{"formula": "GaZrF5", "sg": "C2/c", "xc": "ML-r2SCAN+U", "hole effective mass [m0]": 2.1}
{"formula": "PbLa₂Te₄", "sg": "C2/m", "xc": "ML-r2SCAN+rVV10", "hole effective mass [m0]": 0.7}
{"formula": "Sr₂Bi₂O₅", "sg": "Ima2", "xc": "ML-DFT (r2SCAN)", "hole effective mass [m0]": 0.7}
{"formula": "Fr₆K₃Rb₂H₁₁", "sg": "Pnn2", "xc": "ML-r2SCAN+rVV10", "hole effective mass [m0]": 1.1}
{"formula": "AcScGePtO₇", "sg": "Imma", "xc": "ML-r2SCAN+U", "hole effective mass [m0]": 1.9}
{"formula": "Ba2EuPaO6", "sg": "P21/c", "xc": "ML-DFT (r2SCAN)", "hole effective mass [m0]": 4}
{"formula": "GdTiTaO₆", "sg": "P2₁/c", "xc": "ML-r2SCAN, averaged at 300 K, over all directions", "average hole effective mass [m0]": 4}
{"formula": "Cs₃Sn₂Br₃I₄", "sg": "Pbca", "xc": "ML-r2SCAN+rVV10", "hole effective mass [m0]": 0.4}